Calculated results with some random noise added

{"formula": "4H-SiC", "sg": "P6₃mc, no. 186", "case": "P–vacancy complex (P_C–V_Si)", "xc": "approximate HSE06", "remark": "P_C–v_Si(0) can rearrange into a lower defect; P_C–v_Si can rearrange into a lower defect; v_Si can rearrange into a lower defect", "binding energy E_b (positive if bound) for neutral defects [eV]": 4.69}
{"formula": "GaN", "case": "In–Li complex (In_Ga–Li_Ga)", "xc": "approximate HSE06", "(0/-) thermodynamic transition level above the valence band edge [eV]": 0.69}
{"formula": "monoclinic HfO₂", "case": "Al–Cu complex (Al_Hf–Cuᵢ)", "xc": "approximate HSE06", "(2+/+) thermodynamic transition level above the valence band edge [eV]": 0.87}